Machine-learning estimates, not calculations

* HfZrO4 (space group Pc), Cu on Hf's site next to P on Zr's site, an ordered alloy: ML-predicted HSE06 (remark: shallow levels aren't counted) transition level above valence band (+2/+1) 0.56 eV
* zinc-blende GaAs, As at a Ga site paired with a Ge_Ga substitution: surrogate HSE06 (remark: shallow levels aren't counted) energy of the +3/+2 transition above the valence band top 0.17 eV
* HfSiO4 (space group I41/amd), Se atom occupying an O site next to Sn in place of one Si atom: surrogate HSE06 (remark: shallow levels aren't counted) transition level above valence band (+2/+1) 1.66 eV
* α-quartz SiO2 (space group P3221), H interstitial next to the V_Si defect: surrogate HSE06 (remark: shallow levels aren't counted) ε(-1/-2) referenced to the valence band edge 4.89 eV
* 4H-SiC, As on Si's site next to Pt on Si's site: surrogate HSE06 (remark: shallow levels aren't counted) ε(-1/-2) − E_V 2.78 eV
* beta-Ga2O3 (space group C2/m), one Lu atom in place of a host Ga atom as a nearest neighbour of Be occupying one Ga site: estimated HSE06 (remark: shallow levels aren't counted) thermodynamic charge transition level (0/-1) from the valence band 1.23 eV
* monoclinic ZrO2, nearest-neighbour configuration of substitutional Li on the Zr site and substitutional Mg on the Zr site: surrogate HSE06 (remark: shallow levels aren't counted) thermodynamic -3/-5 level above the valence band 2.37 eV
* ZnTe (space group F-43m), nearest-neighbour configuration of an extra Mn atom between lattice sites and C occupying one Te site: estimated HSE06 (remark: shallow levels aren't counted) transition level for 0/-1 relative to the VBM 1 eV
* hexagonal La2O3 (space group P-3m1), Cl in place of one O atom paired with a vacant La site: surrogate HSE06 (remark: shallow levels aren't counted) energy of the +2/0 transition above the valence band top 1.03 eV
* rutile GeO2, nearest-neighbor pair of a vacant Ge site and Be in place of one Ge atom: estimated HSE06 (remark: shallow levels aren't counted) +1/0 thermodynamic level (from VBM) 0.28 eV
* zinc-blende InP, Cd_In-Ga_P pair: ML-predicted HSE06 (remark: shallow levels aren't counted) +3/+1 ionization level above the VBM 0.41 eV
* θ-Al2O3, substitutional Sc on the Al site immediately neighbouring substitutional C on the Al site: ML-predicted HSE06 (remark: shallow levels aren't counted) 0/-1 level, VBM-referenced 4.64 eV
* rutile SnO2, substitutional F on the O site directly beside S substituting for O: surrogate HSE06 (remark: shallow levels aren't counted) ε(+3/+1) referenced to the valence band edge 0.96 eV
* zinc-blende BAs, single Br atom replacing As and interstitial O side by side: ML-estimated HSE06 (remark: shallow levels aren't counted) +1/0 level, VBM-referenced 1.22 eV
* InGaZnO4 (space group P2/m), Ta on In's site next to a vacancy of Ga, an ordered alloy: ML-estimated HSE06 (remark: shallow levels aren't counted) transition level above valence band (+2/0) 0.99 eV
* monoclinic HfO2, one As atom in place of a host O atom and the V_O defect on neighbouring sites: ML-HSE06 (remark: shallow levels aren't counted) position of the +7/+5 level above the VBM 1.14 eV
* sinoite (Si2N2O), nearest-neighbour pair of Ga at a site normally held by Si and the C-on-O substitution: estimated HSE06 (remark: shallow levels aren't counted) transition level above valence band (+1/0) 0.96 eV
* wurtzite GaN (space group P63mc), Ge_Ga-Na_i complex: surrogate HSE06 (remark: shallow levels aren't counted) +2/0 level relative to the VBM 3.14 eV
* wurtzite AlN, first-neighbour pair formed by Mg substituting for Al and the N_i defect: ML-predicted HSE06 (remark: shallow levels aren't counted) transition level above valence band (+2/+1) 0.84 eV
* bulk 2H-MoS2, Re substituting for Mo next to W substituting for Mo: surrogate HSE06 (remark: shallow levels aren't counted) +1/0 charge-state transition energy above the VBM 0.98 eV
* bulk 2H-WS2, 1NN complex of substitutional As on the W site with the Ca_W substitutional defect: ML-HSE06 (remark: shallow levels aren't counted) transition level above valence band (-1/-2) 0.77 eV
* rhombohedral perovskite LaAlO3, Cd_La substitution paired with interstitial Na: surrogate HSE06 (remark: shallow levels aren't counted) location of ε(+1/0) above the valence band edge 0.42 eV
* In0.5Ga0.5As, with In and Ga in alternate (001) planes (the real alloy is mostly random), first-neighbour pair formed by a single F interstitial and the Al_In substitutional defect: ML-HSE06 (remark: shallow levels aren't counted) +1/-1 level, VBM-referenced 0.17 eV
* cubic diamond (C), Cr_i-H_i pair: ML-estimated HSE06 (remark: shallow levels aren't counted) +2/+1 level relative to the VBM 0.32 eV